compound	method	remark	Young's modulus (Y) [GPa]
GeSeS glass (atomic ratio Ge:Se:S = 11:38:51)	ML-r²SCAN+rVV10	a learned potential made the glass	11